Compound & Space group & Method & Remark & Predicted slope of the minimum direct gap vs. ln(V/V$_{0}$) [eV] \\
\hline
rhombohedral Ca$_{4}$PtO$_{6}$ & R-3c & ML-DFT (r2SCAN) & - & -1.5 \\
C9H9ClCuN5 & P-1 & ML-r2SCAN+rVV10 & - & 0.7 \\
monoclinic Cd$_{2}$Re$_{3}$O$_{8}$ & C2/m & ML-r2SCAN+U & - & -0.2 \\
rhombohedral KBa$_{3}$SbO$_{6}$ & R3m & ML-DFT (r2SCAN) & - & -5.2 \\
In2Te3Se2 & Cm & ML-r2SCAN+rVV10 & - & 0.8 \\
rhombohedral AgAlTi$_{2}$O$_{6}$ & R-3 & ML-DFT (r2SCAN) & - & 2.4 \\
monoclinic PdSbBS$_{4}$ & P2$_{1}$ & ML-r2SCAN+rVV10 & - & 1.9 \\
hexagonal Cs$_{2}$Se$_{2}$ & P-62m & ML-r2SCAN+rVV10 & - & -0.1 \\
monoclinic Lu$_{6}$NiGe$_{2}$O$_{14}$ & P2$_{1}$/m & ML-DFT (r2SCAN) & - & -0.6 \\
monoclinic Na$_{2}$TeO$_{3}$ & P2$_{1}$/c & ML-DFT (r2SCAN) & - & 1.8 \\
monoclinic Sr$_{3}$Al$_{10}$TiO$_{20}$ & C2/m & ML-DFT (r2SCAN) & - & -2.1 \\
PdOF2 & Pca21 & ML-r2SCAN+rVV10 & - & -0.6 \\
HoBO3 & P3m1, no. 156 & ML-DFT (r2SCAN) & 4f levels left out & -3.9 \\
Zr4ZnSe2S7 & Pmna & ML-r2SCAN+rVV10 & - & 1.9 \\
monoclinic CeSiO$_{4}$Br & Pc & ML-r2SCAN+U & - & -1.5 \\
trigonal Cd$_{9}$O$_{2}$F$_{14}$ & P-3 & ML-DFT (r2SCAN) & - & -2.0 \\